Properties predicted by machine learning for possibly hypothetical materials (not simulated directly).

Calculations on a film of a-Al0.7Hf0.3O1.2N0.3 on InAs with ML-r²SCAN with hybrid band edges (remark: a learned potential made the glass; this method failed a lab check) yield a ΔE_c (barrier for electrons) of 3.2 eV.